Estimates, from a fitted model

For each compound: ML-estimated lattice constant a [Å]; ML-estimated room-temperature thermal conductivity [W/(m K)]; ML-estimated compression modulus [GPa]; ML-estimated Debye θ [kelvins]; ML-estimated enthalpy of formation [eV/at.]
Zr0.39Hf0.61NiSn (F-43m): 6.115, 7.1, 130, 364, -0.73
La4ScCo (F-43m): 13.56, 0.82, 37, 162, -0.14
K10Hg3Cl16 (I4/m): 10.38, 0.78, 16, 160, -1.80
Ti1.8Fe0.2CuS4 (Fd-3m, #227): 10.66, 1.53, 100, 361, -1.19
Sc2Pb (P63/mmc, #194): 5.060, 3.55, 68, 262, -0.58
TaMnVSeW (Im-3m, #229): 4.384, 8.5, 160, 281, -0.34
FSn2Ti2 (I4/mmm, #139): 5.202, 3.90, 90, 304, -1.15
Cd0.997Mn0.003GeAs2 (I-42d, #122): 5.970, 4.74, 70, 242, -0.12
NaCuN2 (P4/mmm): 3.557, 5.6, 38, 342, 0.12
SrNiSb (F-43m): 4.511, 19.5, 59, 238, -0.72
KBa2Cr2F11 (I4/mmm): 6.35, 1.38, 40, 305, -3.52
Sr3NaPO6 (R-3c, #167): 9.02, 1.45, 80, 421, -3.07
MgAg2Sn (Fm-3m): 6.74, 64, 69, 200, -0.17
Si0.05P0.95 (R-3m, #166): 7.63, 6.4, 33, 375, -0.06
CuSiCr4S8 (F-43m): 9.84, 2.18, 90, 385, -0.84
Al3PtN (Pm-3m, #221): 4.032, 23.1, 170, 421, -0.92
GdTl0.85In0.15 (P4/mmm): 3.867, 13.5, 56, 158, -0.54
CaRh2Ge2 (I4/mmm, #139): 4.172, 36.2, 110, 332, -0.81
CdGe3 (I4/mmm): 7.47, 15.9, 62, 245, 0.10
RbTaMoO6 (Fd-3m, #227): 11.05, 1.85, 90, 336, -2.51
SrMg0.39Nb0.61O3 (Pm-3m, #221): 4.797, 3.84, 140, 518, -3.25
CsNiI2.4Cl0.6 (P63/mmc, #194): 7.90, 0.59, 16, 121, -1.04
CuC0.97O0.03N (R3m): 6.66, 3.54, 26, 239, 0.37
LiAl0.58Zn0.42 (Fd-3m, #227): 7.25, 55, 46, 449, -0.20
Nd0.8Ca0.2Sb (Fm-3m, #225): 7.14, 6.4, 57, 230, -1.26
Mo2H4S4I5O6 (R-3): 9.35, 1.45, 14, 157, -0.80
PrSi2Cd1.53In0.47 (I4/mmm, #139): 4.633, 16.1, 72, 277, -0.38
Sc3SnC (Pm-3m): 4.444, 21.6, 110, 497, -0.91
Cr4GaAgS8 (F-43m): 9.96, 2.30, 90, 324, -0.83
Sc2BeCo5Si2 (P4/mbm): 8.25, 17.4, 170, 531, -0.61
Tl4PbS3 (P4/ncc, #130): 8.58, 0.57, 23, 121, -0.38
Ba1.42Ca0.58Ag2PN (P-6m2, #187): 4.642, 1.80, 63, 255, -0.63